Values estimated by a neural network for materials that may not exist.

We ran ML-r2SCAN+rVV10 on Ca3S in P-31c, trigonal and found that its estimated bandgap energy is 0.00 eV. We ran ML-HSE06 with spin–orbit coupling on the interface of Ga0.25In0.75As with In0.875Ga0.125As0.3125P0.6875, pseudomorphic on InP(001) (remark: this method failed a lab check) and found that its VBO (In0.75Ga0.25As − In0.875Ga0.125As0.3125P0.6875) is 0.33 eV. We ran ML-r2SCAN with hybrid band edges on the 4H-SiC–Ba2In2O5 interface (remark: a learned potential made the glass; this method failed a lab check) and found that its CBO (Ba2In2O5 − 4H-SiC) is -1.27 eV. When Na2Ta15O32 in P-1, triclinic is calculated with ML-r2SCAN, the bulk modulus B is 179 GPa. We ran ML-r2SCAN+rVV10 with HSE06 band edges on the Vac_Ba defect in Ba2NbVS6 in C2/m, monoclinic (at the allowed chemical potentials that minimize its formation energy) (remark: further charges may be stable) and found that its formation energy with the Fermi level at midgap is 1.57 eV. When Pt2CrTiO6 in Fmm2, orthorhombic is calculated with ML-HSE06, the estimated bandgap energy is 0.18 eV. When La2ZnGa in F-43m, cubic is calculated with ML-r2SCAN, the bulk modulus B is 51.6 GPa. We ran ML-r2SCAN with HSE06 band edges on the F_Se defect in germanium(IV) selenide in C2/c, monoclinic (at the allowed chemical potentials that minimize its formation energy) (remark: further charges may be stable) and found that its formation energy with the Fermi level at midgap is 1.07 eV. We ran ML-r2SCAN on HfO2 with a crystalline Hf3TiC4 overlayer, with 2 interfacial O atoms per nm² (remark: a learned potential made the glass) and found that its work of separation with slabs frozen at the interface geometry is 3.92 J/m2. We ran ML-r2SCAN with HSE06 band edges on the VPt/Ge(111) metal-semiconductor junction (remark: this method failed a lab check) and found that its electron injection barrier is 0.66 eV. When amorphous In83Si13Sn4 oxide is calculated with ML-r2SCAN+rVV10 (remark: a learned potential made the glass), the E is 103 GPa. We ran ML-r2SCAN+rVV10 on Cu(001)/K-terminated KMgF3(001) (cubic perovskite type) (remark: this method failed a lab check) and found that its work of interfacial separation per unit area is 0.29 J/m2.